Pb(001) coating on MoN(10−11) by ML-r2SCAN+rVV10 (remark: this method failed a lab check) → reversible work per unit area to separate the interface into two free surfaces 1.65 J/m^2
melt-quenched amorphous Zr0.5Si0.41Nb0.09O2.045 by ML-r2SCAN+rVV10 (remark: a learned potential made the glass) → E-modulus 92 GPa
In0.9375Al0.0625As0.125P0.875/Ga0.0625In0.9375P heterojunction on a (001) InP substrate by ML-HSE06+SOC (remark: this method failed a lab check) → conduction band offset (In0.9375Ga0.0625P relative to In0.9375Al0.0625As0.125P0.875) -0.02 eV
tetragonal zirconium lead germanide (ZrPbGe2) in P4/nmm, (1 1 2) surface by ML-r2SCAN meta-GGA → workfunction 4.20 eV
SrMgN12 in P21/m by ML-DD-r2SCANH with spin-orbit coupling → predicted bandgap 6.91 eV
rhombohedral dysprosium bismuth sulfide (Dy3BiS6) in R-3 by ML-HSE06 hybrid DFT (remark: 4f levels left out) → predicted bandgap 2.87 eV
amorphous As44Ge33Si23 oxide by ML-r2SCAN+rVV10 (remark: a learned potential made the glass) → mass per unit volume 3.56 g cm⁻³
amorphous Bi67Pb27Ti6 oxide by ML-r2SCAN+rVV10 (remark: a learned potential made the glass) → E-modulus 34.5 GPa
In0.5625Al0.0625Ga0.375As/In0.375Al0.625As0.6875Sb0.3125 heterojunction on a (001) In0.5Al0.5As0.375P0.625 substrate by ML-HSE06+SOC (remark: this method failed a lab check) → conduction band offset (In0.375Al0.625As0.6875Sb0.3125 relative to In0.5625Al0.0625Ga0.375As) 0.72 eV
tetragonal intermetallic Y10MgInAu4 in I4/mcm by ML-r2SCAN meta-GGA → predicted bandgap 0.00 eV
Rb2Se(111) deposited on ScVO4(101) by ML-r2SCAN+rVV10 with HSE06 band edges → valence band offset (Rb2Se relative to ScVO4) 2.72 eV
SnGe2Te4 in R-3m by ML-vdW-DF3-opt2 → predicted bandgap 0.00 eV
monoclinic nickel chromium oxide (NiCrO4) in P2/c, Ni diffusion via vacancies, ion charge: 2, path: the easiest by ML-r2SCAN+U on a learned potential's paths → E_m 1.67 eV
monoclinic barium tin phosphide (Ba3Sn4P6) in P2_1/m by ML-r2SCAN+rVV10 → m_e* 0.46 m0
BiIn2GaS6 in P21/m by ML-r2SCAN+rVV10 → hole mass 1.73 m0
melt-quenched amorphous NaZrOxNy (Na:Zr = 84:16, O:N = 50:50) by ML-r2SCAN+rVV10 (remark: a learned potential made the glass) → E_form -1.32 eV atom⁻¹
trigonal YOCl in P-3m1, temperature: 300 by ML-r2SCAN meta-GGA → isotopically pure average lattice thermal conductivity at 300 K (r2SCAN, BTE) 10.1 W/mK
orthorhombic thallium copper tantalum sulfide (TlCu2TaS4) in Ama2 by ML-r2SCAN meta-GGA → ε_elec from r2SCAN 5.96
melt-quenched amorphous Ge0.21As0.57Te0.22 by ML-r2SCAN+rVV10 (remark: a learned potential made the glass) → mass per unit volume 5.09 g cm⁻³
monoclinic copper calcium gallium selenide (CuCa2GaSe4) in Cm by ML-r2SCAN meta-GGA → α_V/3 at 300 K 13.9 ×10⁻⁶ K⁻¹
TiV on Al2O3 by ML-r2SCAN meta-GGA (remark: a learned potential made the glass) → work of separation W_sep without relaxation 3.77 J/m^2
ScNi2(111)/HoS(100) interface by ML-r2SCAN+rVV10 (remark: this method failed a lab check) → work per unit area to separate the interface into two free surfaces 2.16 J/m^2
triclinic C11H12O6 in P-1 by ML-r2SCAN+rVV10 → m_e* 7.6 m0
tetragonal Y3Sc23TaB48C3 in P4/nmm by ML-r2SCAN meta-GGA → incompressibility 192 GPa